Estimates, from a fitted model

Columns: ML-estimated formation enthalpy [eV/atom]; ML-estimated highest phonon frequency [cm⁻¹]
Sc3P5 -1.20, 410
K2PtF4 -2.32, 520
Se5I22O4 -0.15, 530
Na3ErBr6 -1.98, 210
LiClO3 -0.78, 1000
PrRhS3 -1.45, 360
Sm3AgF10 -3.82, 530
K2SnI6 -0.97, 180
I2O3 -0.36, 720
YLa4Pd -0.34, 140
LiMnS2 -1.14, 380
SmHS -1.70, 850
LiNi2PSe2O11 -1.45, 1100
LuY3 -0.10, 150
K2Si6O13 -3.05, 1200
Cd2Pt -0.32, 160
LiLaO2 -3.13, 560
Zr1.03Te0.08Se1.92 -1.49, 250
Tl5Mo21Se23 -0.50, 310
Fe2GeO5 -1.77, 840
GaMn5 [P4/mmm] -0.12, 290
Sr3N2 -0.70, 430
Ge4Bi9Te3Se23 -0.29, 230
Hg2C6 0.50, 2100
ZnB2F8 -2.96, 1100
K2Eu6Be6Re2O23 -2.89, 920
orthorhombic Yb2Al [Cmcm] -0.31, 210
HfSi1.42Ge1.58 -0.46, 380
SrH2O2 -2.01, 3900
LiAlH2CO5 -2.07, 3300
K2NdSiSeF7 -3.36, 770
BiS0.17Se0.83I -0.36, 240